non-crystalline Ge18As37Te33Se12 (at.%) by ML-HSE06 (remark: a learned potential made the glass) -> predicted Eg (without band tails) 1.51 eV
Co3Si in Im-3 by ML-r²SCAN -> intraband plasma frequency 3.67 eV
ZrZnO3 in R-3, zinc vacancy (V_Zn) diffusion, ion charge: 2, path: the easiest by ML-HSE06 on a learned potential's paths -> migration energy ΔEm 0.99 eV
In4Na3Ba8N5 in Immm, point defect V_In^{×}, In-rich by ML-r²SCAN -> ΔEf 1.19 eV
CsPOS2 in Pnna by ML-r²SCAN (remark: without LO-TO splitting) -> highest phonon wavenumber at q = 0 (without LO–TO splitting) 1137 1/cm
RuN4O12 in P21/c by ML-HSE06 -> predicted electronic band gap 2.58 eV
La3Sb4Bi in I4/mcm by ML-r²SCAN -> intraband plasma frequency 1.71 eV
rocksalt NpN by ML-PBEsol -> intrinsic resistivity at 300 K 16.9 μΩ cm
strontium molybdate (001) with an iridium(001) overlayer by ML-r2SCAN+rVV10 with HSE06 band edges -> n-type Schottky barrier height 1.40 eV
LuMoN2 in P63/mmc, neutral N vacancy, N-rich by ML-r²SCAN -> ΔEf 1.46 eV
VAuP2 in P63/mmc by ML-r²SCAN -> intraband plasma frequency 2.17 eV
tetragonal Cs2HgO2(001) on top of orthorhombic beryllium silicon nitride (010) by ML-r2SCAN+rVV10 with HSE06 band edges -> valence-band edge of Cs2HgO2 above that of BeSiN2 2.98 eV
La2Mg4PdCu in Amm2 by ML-r²SCAN -> heat of formation -0.35 eV per atom
CrMg2Te5 in C2/m by ML-r2SCAN+rVV10 -> predicted electronic band gap 0.00 eV
Al17P6 in P-4m2 by ML-r²SCAN -> intraband plasma frequency 4.26 eV
RbKZn2P2 in P-3m1 by ML-r2SCAN+rVV10 -> mean κ_lat at room temperature with no phonon–isotope scattering (r2SCAN phonon BTE) 4.6 W/(m K)
Fe11Si in Cmmm, (010) surface by ML-r²SCAN -> surface formation energy 2.41 J/m²
amorphous Si18Ga5S58Te19 by an ML model of a learned potential -> mass density 2.80 g/cc
silicon(110)–VPt interface, with S segregation by ML-r²SCAN -> areal energy density of the interface 0.04 J/m²
monoclinic Hf2Te(100) contact on tetragonal PrSF(001) by ML-r2SCAN+rVV10 with HSE06 band edges (remark: this method failed a lab check; 4f levels left out) -> n-type Schottky barrier height -0.29 eV
C2H4N6O4 in P-1 by ML-r2SCAN+rVV10 -> heat of formation -0.10 eV per atom
non-crystalline (SiO2)0.84(Al2O3)0.064(TiO2)0.096 by an ML model of a learned potential -> mass density 2.25 g/cc
VNi2Ga on 4H-SiC(0001) by ML-r²SCAN -> areal energy density of the interface 1.61 J/m²
amorphous Si59Mg41 oxynitride with 27% N by ML-HSE06 (remark: a learned potential made the glass) -> predicted bandgap with tail states 4.33 eV